ML-r2SCANh gives Sr2CaTeO6 [No. 225] (remark: without LO-TO splitting) a highest zone-center phonon frequency of 803 cm⁻¹.
ML-r2SCAN+rVV10 with HSE06 band edges predicts that monolayer MoS2 on TaC(100) (remark: this method failed a lab check) has an electron barrier of 0.20 eV.
ML-HSE06, on the structure from r2SCAN predicts that HgTa4O11 [No. 15] has an electronic permittivity of 4.89.
ML-r2SCAN+U gives Li2MnF4 [No. 91] a shear modulus of 25.1 GPa.
ML-r²SCAN gives Ca in the Ru matrix (T = 700 K) a free energy of segregation to grain boundaries of -1.14 eV.
ML-r2SCAN with HSE06 band edges predicts that a Ni atom occupying a Ga lattice site (Ni_Ga) in InGa7O12 [No. 2] (at the allowed chemical potentials that minimize its formation energy) (remark: further charges may be stable) has a formation energy with Fermi level in mid gap of 1.04 eV.
ML-r²SCAN gives AgAl2F7 [No. 2] a mean electron effective mass of 0.66 electron masses.
ML-r2SCAN+rVV10 with HSE06 band edges gives monolayer α-In2Se3 (octahedral In down) contacted by TiN (100) (remark: this method failed a lab check) an electron barrier of -0.55 eV.
ML-r²SCAN predicts that Sc2Ni2Cu5 [No. 12] has a shear modulus of 49 GPa.
ML-HSE06+SOC gives the Si1−xGex (x = 0.28125)/Ge1−xSnx (x = 0.03125) heterojunction on a (110) Si substrate (remark: this method failed a lab check) an electron barrier from the first layer into the second of 0.00 eV.
ML-r²SCAN predicts that Cs3Ag2Mn4F23 [No. 14] has a predicted band gap of 0.63 eV.
ML-HSE06 gives In4GaN5 [No. 4] a predicted band gap of 1.04 eV.